# Predictions of a model fitted to DFT for materials that may not exist (not simulated directly)

| Formula | Theory | Remark | Estimated band gap energy by the Tauc method [eV] |
|---|---|---|---|
| amorphous Ta50La36Pb14 oxide | ML-r²SCAN with HSE06's shift | a learned potential made the glass; this method failed a lab check | 4.4 |
| melt-quenched amorphous Fe₀.₁₅Sb₀.₂₅Te₀.₆ | ML-r²SCAN with HSE06's shift | a learned potential made the glass; this method failed a lab check | 0.8 |
| melt-quenched amorphous Hf₀.₈₃Sr₀.₁Al₀.₀₇O₁.₈₆₅ | ML-r²SCAN with HSE06's shift | a learned potential made the glass; this method failed a lab check | 5.6 |
| amorphous Cr87Nb13 oxide | ML-r²SCAN with HSE06's shift | a learned potential made the glass; this method failed a lab check | 3.7 |
| melt-quenched amorphous La₀.₈₉Nb₀.₁₁O₁.₆₁ | ML-r²SCAN with HSE06's shift | a learned potential made the glass; this method failed a lab check | 4.6 |
| amorphous Sn40Ge23Se37 | ML-r²SCAN with HSE06's shift | a learned potential made the glass; this method failed a lab check | 0.3 |
| melt-quenched amorphous SiBOxNy (Si:B = 74:26, O:N = 35:65) | ML-r²SCAN with HSE06's shift | a learned potential made the glass; this method failed a lab check | 4.8 |
| melt-quenched amorphous Si₀.₈₂Mg₀.₁P₀.₀₈O₁.₉₄ | ML-r²SCAN with HSE06's shift | a learned potential made the glass; this method failed a lab check | 7.3 |
| melt-quenched amorphous La₀.₅₄Nb₀.₃₇In₀.₀₉O₁.₈₇ | ML-r²SCAN with HSE06's shift | a learned potential made the glass; this method failed a lab check | 4.6 |
| amorphous Ni oxynitride with 5% N | ML-r²SCAN with HSE06's shift | a learned potential made the glass; this method failed a lab check | 3.6 |
| amorphous Hf40Si32La15Nb13 oxide | ML-r²SCAN with HSE06's shift | a learned potential made the glass; this method failed a lab check | 4.7 |
| melt-quenched amorphous Ta₀.₂₂Ge₀.₃₁Si₀.₁₆Sb₀.₃₁ | ML-r²SCAN with HSE06's shift | a learned potential made the glass; this method failed a lab check | 1.2 |
| melt-quenched amorphous TiO2-Ta2O5-La2O3 (molar ratio 86.4:8.5:5.1) | ML-r²SCAN with HSE06's shift | a learned potential made the glass; this method failed a lab check | 4.1 |
| melt-quenched amorphous Ge₀.₂₅Sb₀.₂₆Se₀.₂₄S₀.₂₅ | ML-r²SCAN with HSE06's shift | a learned potential made the glass; this method failed a lab check | 0.9 |
| melt-quenched amorphous In₀.₁₆Ge₀.₁₅Si₀.₀₇Te₀.₆₂ | ML-r²SCAN with HSE06's shift | a learned potential made the glass; this method failed a lab check | 0.7 |
| melt-quenched amorphous Si₀.₆₈Ta₀.₃₂O₂.₁₆ | ML-r²SCAN with HSE06's shift | a learned potential made the glass; this method failed a lab check | 5.3 |
| melt-quenched amorphous Si₀.₅₉Ca₀.₃₂Y₀.₀₉O₁.₆₃₅ | ML-r²SCAN with HSE06's shift | a learned potential made the glass; this method failed a lab check | 6.5 |
| melt-quenched amorphous Al₀.₇₈La₀.₁₂Sn₀.₁O₁.₅₅ | ML-r²SCAN with HSE06's shift | a learned potential made the glass; this method failed a lab check | 5.0 |
| melt-quenched amorphous Mg₀.₇₆Ta₀.₁₈Hf₀.₀₆O₁.₃₃ | ML-r²SCAN with HSE06's shift | a learned potential made the glass; this method failed a lab check | 5.1 |
| melt-quenched amorphous B₀.₈₁Al₀.₁₉O₁.₅ | ML-r²SCAN with HSE06's shift | a learned potential made the glass; this method failed a lab check | 7.5 |
| melt-quenched amorphous Ag₀.₁₆Sb₀.₅₈Se₀.₂₆ | ML-r²SCAN with HSE06's shift | a learned potential made the glass; this method failed a lab check | 0.3 |
| melt-quenched amorphous GeSiOxNy (Ge:Si = 78:22, O:N = 56:44) | ML-r²SCAN with HSE06's shift | a learned potential made the glass; this method failed a lab check | 3.6 |
| amorphous Hf11Sb67Se22 | ML-r²SCAN with HSE06's shift | a learned potential made the glass; this method failed a lab check | 0.5 |
| amorphous In80Os10Sn10 oxide | ML-r²SCAN with HSE06's shift | a learned potential made the glass; this method failed a lab check | 2.4 |
| amorphous Al54Si19Mo18La9 oxynitride with 7% N | ML-r²SCAN with HSE06's shift | a learned potential made the glass; this method failed a lab check | 4.2 |
| melt-quenched amorphous Al₀.₆Li₀.₄O₁.₁ | ML-r²SCAN with HSE06's shift | a learned potential made the glass; this method failed a lab check | 5.5 |
| melt-quenched amorphous La₀.₆₃Si₀.₃₇O₁.₆₈₅ | ML-r²SCAN with HSE06's shift | a learned potential made the glass; this method failed a lab check | 5.8 |
| melt-quenched amorphous Ge₀.₂₃Si₀.₁As₀.₁₂S₀.₅₅ | ML-r²SCAN with HSE06's shift | a learned potential made the glass; this method failed a lab check | 1.8 |
| melt-quenched amorphous Al₀.₃₉Mg₀.₃₄Hf₀.₂B₀.₀₇O₁.₄₃ | ML-r²SCAN with HSE06's shift | a learned potential made the glass; this method failed a lab check | 5.7 |
| amorphous Si43Al34Zr23 oxynitride with 32% N | ML-r²SCAN with HSE06's shift | a learned potential made the glass; this method failed a lab check | 4.0 |
| melt-quenched amorphous Al₀.₄₇Lu₀.₃₇Si₀.₁₆O₁.₅₈ | ML-r²SCAN with HSE06's shift | a learned potential made the glass; this method failed a lab check | 5.8 |
| amorphous Te68Ti24As8 oxide | ML-r²SCAN with HSE06's shift | a learned potential made the glass; this method failed a lab check | 3.6 |